Machine-learning estimates, not calculations

Crystal & Method & Remark & Ideal work of separation [J/m^2] \\
\hline
rhenium(0001)/scheelite-structured calcium molybdate (001) interface & ML-estimated r2SCAN+rVV10 & this method failed a lab check: a work of adhesion's change between two substrates & 1.09 \\
strontium(111)/W5Si3-structured pentamolybdenum trisilicide (101) interface & ML-estimated r2SCAN+rVV10 & this method has passed no lab check, and failed one on pairs that react & 2.2 \\
cesium(111) grown on titanium(0001) & ML-estimated r2SCAN+rVV10 & - & 0.68 \\
P4/mbm Ta3B2(110) on Fm-3m Cu(111) & ML-estimated r2SCAN+rVV10 & - & 3.89 \\
Pd7Se4(010) grown on sodium telluride (110) & ML-estimated r2SCAN+rVV10 & this method failed a lab check: work of separation & 1.09 \\
R-3m Ti5Al2C3(0001) on R-3c LaCuO3(11-20) & ML-estimated r2SCAN+rVV10 & - & 7.27 \\
6H silicon carbide (0001)B grown on LiRhO2(0001) & ML-estimated r2SCAN+rVV10 & - & 2.15 \\
Pm-3m PdCu3(100) on Pnma TiSi(110) & ML-estimated r2SCAN+rVV10 & - & 3.31 \\
YGa2(10-11) grown on MgAu(111) & ML-estimated r2SCAN+rVV10 & - & 2.06 \\
PtCoO2(0001) grown on lanthanum borate (100) & ML-estimated r2SCAN+rVV10 & this method failed a lab check: work of separation & 2.39 \\
titanium carbide (100) grown on AuSn4(110) & ML-estimated r2SCAN+rVV10 & - & 1.45 \\
ZrRu(110) grown on AlGaN2(010) [wurtzite (10-10)] & ML-estimated r2SCAN+rVV10 & this method failed a lab check: work of separation & 2.84 \\
LaGa2(10-12) grown on InGaSb2(100) [zincblende (110)] & ML-estimated r2SCAN+rVV10 & this method failed a lab check: work of separation & 1.49 \\
HfRu(110) grown on platinum ditelluride (0001) & ML-estimated r2SCAN+rVV10 & - & 1.89 \\
Cu3Au(111) on La-ended La2SiO5(010) (X1 oxyorthosilicate structure) & ML-estimated r2SCAN+rVV10 & this method failed a lab check: a work of adhesion's change between two substrates & 0.9 \\
CuAu(110) grown on nickel nitride (0001) & ML-estimated r2SCAN+rVV10 & - & 3.61 \\